the Be(0001)/Na2O(111) interface was studied in ML-r2SCAN+rVV10 (remark: this method failed a lab check), where its work of adhesion (capped at twice the metal surface energy) equals 0.50 J m-2. the Pt(001)/Ni2B(101) interface was studied in ML-r2SCAN+rVV10 (remark: this method failed a lab check), where its work of adhesion (capped at twice the metal surface energy) equals 4.48 J m-2. the Al(111)/NaTaO3(010) interface was studied in ML-r2SCAN+rVV10 (remark: this method failed a lab check), where its work of adhesion (capped at twice the metal surface energy) equals 0.65 J m-2. the La(111)/AlN(10−10) interface was studied in ML-r2SCAN+rVV10 (remark: this method failed a lab check), where its work of adhesion (capped at twice the metal surface energy) equals 1.77 J m-2. the Cr(110)/TaB(111) interface was studied in ML-r2SCAN+rVV10 (remark: this method failed a lab check), where its work of adhesion (capped at twice the metal surface energy) equals 4.54 J m-2. Within ML-r2SCAN+rVV10, the Mg(0001)/HfN(001) interface (remark: this method failed a lab check) is found to have a work of adhesion (capped at twice the metal surface energy) of 1.25 J m-2. Ir(111) on B-ended HfB2(0001) (aluminium diboride structure) was studied in ML-r2SCAN+rVV10 (remark: this method failed a lab check), where its work of adhesion (capped at twice the metal surface energy) equals 4.84 J m-2. Within ML-r2SCAN+rVV10, the CuAu(101)/W2B(101) interface (remark: this method failed a lab check) is found to have a work of adhesion (capped at twice the metal surface energy) of 2.77 J m-2.